Approximate values from a learned model (not simulated directly).

ML-HSE06 + SOC predicts that an In0.8125Al0.125Ga0.0625Sb/In0.75Al0.25Sb heterostructure, coherently strained to (001)-oriented GaSb (remark: this method failed a lab check) has a band offset CBM(In0.75Al0.25Sb) − CBM(In0.8125Al0.125Ga0.0625Sb) of 0.16 eV.

ML-r2SCAN+rVV10 gives hexagonal Co(10-10) on orthorhombic ZrPtGe(100) (remark: this method failed a lab check) an ideal work of separation (W_sep) of 4.02 J m⁻².

ML-DFT-r2SCAN predicts that 6H-SiC(0001) with an YCu2 overlayer has a specific interface energy γ_i of 1.23 J m⁻².

ML-r2SCANh gives Tb(OH)2Br (No. 11) (remark: without LO-TO splitting) a highest Γ-point phonon frequency of 3775 cm-1.

ML-DFT-r2SCAN predicts that a dilute Al solute in Pa (P63/mmc) has a ΔH_sol (elemental solute reference) of -0.53 eV.

ML-BEEF-vdW, on RPBE's structures predicts that the (001) facet of manganese nickel germanide (Mn4Ni15Ge) (No. 123) has a BEEF-vdW-computed energy of adsorption for OH of -0.23 eV.

ML-r2SCAN+rVV10 predicts that tetragonal TiAlN2(001) [rock salt (100)] on monoclinic Bi2Se3O10(110), coincidence cell 2 (remark: this method failed a lab check) has an ideal work of separation (W_sep) of 2.08 J m⁻².

ML-DFT-r2SCAN gives the (11-1) surface of SrLa3Al4Au8 (C2/c) a surface energy σ of 0.96 J m⁻².